These calculated values have been blurred a little, so none is exact.

Approximate r2SCAN segregation energy from bulk Si for Na as an interstitial at the interface of Si0.5Ge0.5 on Si(110) (1.19×10¹⁴ per cm²) (remark: the alloy is an ordered stand-in): about -0.3 eV.
Note on Al incorporated on the Ga sublattice paired with N incorporated on the O sublattice (Al_Ga–N_O) in beta-Ga2O3 (remark: Al_Ga–N_O(+3) has rearranged away from the named sites): (+1/+3) transition level above the valence band with approximate HSE06 is about 0.7 eV.
With exchange and correlation described by approximate r2SCAN, the upper-bound migration barrier for 3D percolation for Fe migration by the interstitial mechanism in SiO2 (P3221, α-quartz, charge +2, unpaired electrons: 4) is about 1.25 eV.
Checked the approximate r2SCAN Eb(sol–vac) (attraction positive) for Ta-vacancy-assisted migration of Ta-site Ag in bcc Ta (Im-3m, cubic) and got 0.2 eV.
If you need the partitioning energy (bulk Si minus bulk Si0.75Ge0.25) for the F interstitial at the interface between the Si layer and the underlying Si0.75Ge0.25(001) (1.66×10¹⁴ per cm²) (remark: the alloy is an ordered stand-in), approximate r2SCAN gives about -0.02 eV.
Q: What is the approximate r2SCAN+rVV10 with HSE06 band edges band offset CBM(GaP) − CBM(MgSc2S4) for F-43m GaP(110) on Fd-3m MgSc2S4(110)? A: about 1.21 eV.
In this work, the n-SBH for a L12-ordered CuAu3(110) contact to h-YInO3(11-20) (remark: this method failed a lab check: a barrier's change between two metals on one substrate) at the approximate r2SCAN+rVV10 with HSE06 band edges level is 0.66 eV.
Within approximate HSE06 + spin-orbit coupling, the band offset CBM(InP) − CBM(Cd0.5625Mg0.4375S0.5Se0.5) for Cd0.5625Mg0.4375S0.5Se0.5/InP on InP(110) (remark: this method failed a lab check: barrier for electrons) comes to -0.18 eV.
The approximate r2SCAN data give the (+1/+2) double donor level above the valence band for Li incorporated on the Ga sublattice paired with Zr incorporated on the Ga sublattice (Li_Ga–Zr_Ga) in beta-Ga2O3 as 0.06 eV.
The predicted ΔEm ([0 1 0] direction) for C migration by the vacancy mechanism in Al2O3 (C2/m, θ-phase, on O's site, paired with a vacancy of O, charge 0) (remark: r2SCAN's barrier changed by +0.39 eV from the smaller supercell to the larger, so it may not be converged in the cell's size), using approximate r2SCAN, is 3.47 eV.
Using approximate HSE06, we find that the association energy (neutral pair from neutral constituents, positive means attraction) for B incorporated on the Ga sublattice paired with Be incorporated on the Ga sublattice (B_Ga–Be_Ga) in GaAs is 0.2 eV.
The short answer is that the approximate HSE06 metastable (0/+1) donor level below the conduction band for Ge on Si's site next to interstitial Si in diamond cubic Si (Fd-3m) is about 0.7 eV.
With the approximate r2SCAN+rVV10 with HSE06 band edges functional, the band offset CBM(phosphorene) − CBM(HfS3) for the 2D heterostructure phosphorene/HfS3 works out to 1.05 eV.
At the approximate r2SCAN+rVV10 level, the work of separation for the Sc(0001)–LaScO3(001) interface (remark: this method failed a lab check: a work of adhesion's change between two substrates) is about 2.31 J m-2.
For a system consisting of trigonal SrGeTeO6(11-20) on top of TiO2(101) (P4_2/mnm), the approximate r2SCAN+rVV10 work of separation is about 1.53 J m-2.
The association energy (neutral pair from neutral constituents, positive means attraction) that approximate HSE06 assigns to As on Ga's site next to In on Ga's site in zinc-blende GaAs (F-43m) is about -0.2 eV.
If you need the (-3/-2) triple acceptor level above the valence band for Al incorporated on the Sn sublattice paired with Zn incorporated on the Sn sublattice (Al_Sn–Zn_Sn) in rutile SnO2, approximate r2SCAN gives 1.46 eV.
